Sr2Zn17 [R-3m] | ML-r²SCAN | interband contribution to ε_2 at 3 eV 12